# Machine-learning estimates for materials that may not exist

Crystal & Symmetry & System & Functional & Remark & Result \\
\hline
GaP$_{0.5625}$As$_{0.4375}$/ZnSe heterostructure, coherently strained to (001)-oriented GaAs & - & - & ML-HSE06 + spin-orbit coupling & this method failed a lab check & valence-band offset (GaAs$_{0.4375}$P$_{0.5625}$ minus ZnSe) 0.73 eV \\
orthorhombic Cs$_3$AsSe$_4$(301) surface & #62 & - & ML-r2SCAN meta-GGA & - & IP 4.17 eV \\
BiLiPtO6 & P-31c & - & ML-r2SCAN+U & without LO-TO splitting & highest Γ-point phonon frequency 653 cm^-1 \\
AuCu on top of BeTe (001) & - & - & ML-r2SCAN meta-GGA & - & energy per unit interface area 0.85 J/m^2 \\
ZrTe$_2$–1L α-In$_2$Se$_3$ (octahedral In down) interface & - & - & ML-r2SCAN+rVV10 & - & W$_{ad}$ (unrelaxed) 0.28 J/m^2 \\
AgMg(110) on YF3(010) (β-YF3 structure) & - & - & ML-r2SCAN+rVV10 with HSE06 band edges & - & n-type Schottky barrier 2.83 eV \\
orthorhombic Sr$_3$As$_4$ (110)/rhombohedral NiCl$_2$ (0001) & - & - & ML-r2SCAN+rVV10 with HSE06 band edges & - & valence-band offset (Sr$_3$As$_4$ minus NiCl$_2$) 2.68 eV \\
TiTe$_2$–1L GaTe interface & - & - & ML-r2SCAN+rVV10 & - & W$_{ad}$ (unrelaxed) 0.24 J/m^2 \\
rhombohedral ordered PbHf$_{0.25}$Ti$_{0.75}$O$_3$ & #146 & - & ML-r2SCAN meta-GGA & - & bulk modulus 89 GPa \\
hexagonal La$_3$FeAlSe$_7$ & #173 & - & ML-r2SCAN meta-GGA & - & conduction-band effective mass 7.6 mₑ \\
a-HfO$_2$–Ga$_2$O$_3$ (96.9 mol% HfO$_2$, 3.1 mol% Ga$_2$O$_3$) & - & - & ML-r2SCAN+rVV10 & a learned potential made the glass & ΔE$_f$ -3.65 eV atom⁻¹ \\
a-Pd$_{11}$Sb$_7$Se$_{82}$ (at.%) & - & - & ML-r2SCAN+D3 & a learned potential made the glass & formation energy E$_f$ -0.08 eV atom⁻¹ \\
In0.875Ga0.125As/In0.25Al0.75As0.75Sb0.25 on Al0.0625Ga0.9375Sb(001) & - & - & ML-HSE06 + spin-orbit coupling & this method failed a lab check & conduction-band offset (In$_{0.25}$Al$_{0.75}$As$_{0.75}$Sb$_{0.25}$ minus In$_{0.875}$Ga$_{0.125}$As) 0.99 eV \\
orthorhombic Cu$_3$SnO$_4$ & #31 & - & ML-r2SCAN+rVV10 & - & formation enthalpy -0.92 eV atom⁻¹ \\
InSb$_{0.25}$As$_{0.75}$/ZnTe heterostructure, coherently strained to (001)-oriented ZnTe & - & - & ML-HSE06 + spin-orbit coupling & this method failed a lab check & conduction-band offset (ZnTe minus InAs$_{0.75}$Sb$_{0.25}$) 1.50 eV \\
monoclinic LiSrScN$_2$(10$\bar{1}$) surface & #14 & - & ML-r2SCAN meta-GGA & - & E$_{surf}$ 1.03 J/m^2 \\
Al & - & lanthanum dissolved at low concentration & ML-r2SCAN meta-GGA & - & dissolution energy from the elemental solute 0.45 eV \\
GaP$_{0.0625}$As$_{0.9375}$/Sn$_{0.125}$Si$_{0.875}$ heterostructure, coherently strained to (001)-oriented Si & - & - & ML-HSE06 + spin-orbit coupling & this method failed a lab check & conduction-band offset (Si$_{0.875}$Sn$_{0.125}$ minus GaAs$_{0.9375}$P$_{0.0625}$) -0.43 eV \\
rhombohedral ordered Sr$_2$NI$_{0.8}$Cl$_{0.2}$ & #166 & - & ML-r2SCAN meta-GGA & - & conduction-band effective mass 0.64 mₑ \\
monoclinic IrAs$_2$ & #14 & - & ML-r2SCAN+rVV10 & - & bulk modulus 172 GPa \\
Ruddlesden-Popper Nd$_4$Ni$_3$O$_{10}$(010) surface & #14 & - & ML-r2SCAN meta-GGA & - & E$_{surf}$ 1.42 J/m^2 \\
orthorhombic Hf$_3$AlN (001)/trigonal SrMg$_2$As$_2$ (0001) junction & - & - & ML-r2SCAN+rVV10 & this method failed a lab check & work of separation (WoS) 1.50 J/m^2 \\
monoclinic AgRh$_5$Nb$_4$O$_{18}$ & #8 & - & ML-r2SCAN+rVV10 & - & estimated band gap 1.04 eV \\
Sc2AuSn2 & C2/m & - & ML-r2SCAN meta-GGA & - & plasma frequency ω$_p$ 2.74 eV \\